Sc<sub>6</sub>GeSe<sub>3</sub>S<sub>2</sub> (space group C2/m) by ML-r2SCAN meta-GGA => Debye temperature 434 K
ordered Ge<sub>0.9</sub>Si<sub>0.1</sub> (space group C2/m) by ML-r2SCAN meta-GGA => predicted band gap with spin-orbit coupling 0.43 eV
Y<sub>2</sub>B<sub>2</sub>C<sub>3</sub> (space group Pnnm) by ML-r2SCAN meta-GGA => width of hyperbolic range 0.000 eV
Sr<sub>2</sub>NiTeS<sub>6</sub> (space group C2/m), (20-1) surface plane, from the bulk band edges by ML-r2SCAN+U => electron affinity 4.47 eV
Sr2FeSe3Cl (space group P4/nmm) by ML-r2SCAN+U => hydrostatic bulk modulus 45 GPa
Na<sub>2</sub>CaSiSe<sub>4</sub> (space group P3<sub>1</sub>12) by ML-r2SCAN+rVV10 => Young's modulus 41.7 GPa
TiIn2Sn (space group Cmce) by ML-r2SCAN meta-GGA => interband ε2 (0.75 eV) 49.3
calcium magnesium metasilicate (space group C2/c), N substituting for O (N<sub>O</sub>), in the growth that favours it most by ML-r2SCAN with HSE06 band edges (remark: further charges may be stable) => formation energy with Fermi level at valence band top (charge 0) 2.19 eV
NiSc2O4 (space group Fd-3m) by ML-r2SCAN meta-GGA => largest atomic moment 1.67 μB
La<sub>3</sub>VO<sub>6</sub> (space group Cmc2<sub>1</sub>) by ML-r2SCAN+U => Young's modulus 115 GPa
BaAu<sub>2</sub>Sb<sub>2</sub> (space group Pmmm) by ML-r2SCAN meta-GGA => least unscreened plasma energy over polarisations 2.40 eV
HfCu5 (space group I4/mcm) by ML-r2SCAN meta-GGA => vibrational free energy (200 K) 5.0 meV/atom